Machine-learning estimates, not calculations

{"compound": "ThOTe(001) [P4/nmm] on top of MgAl2C2(0001) [P-3m1]", "method": "ML-estimated r2SCAN+rVV10", "work of separation [J/m²]": 0.5}
{"compound": "TbVO4(100) [I4_1/amd] on top of GaGeTe(0001) [R-3m]", "method": "ML-estimated r2SCAN+rVV10", "work of separation [J/m²]": 0.3}